Q: What does ML-r2SCAN meta-GGA give for Ca2Mo7Os7Ru7Au7 (#59)?
A: The shear modulus is 76 GPa.

Task: estimate the ML-RPBE result for the (01-12) surface of Hf3FeCo8 (R3m).
Answer: adsorption energy of O by RPBE -2.1 eV